Compound	Theory	Remark	Result
amorphous B80Hf20 oxynitride with 40% N	ML-r2SCAN meta-GGA	a learned potential made the glass	static dielectric constant ε0 7.30
1L WSSe (Se side down) contacted by Zn (10-10)	ML-r2SCAN+rVV10 with HSE06 band edges	this method failed a lab check	n-SBH 1.03 eV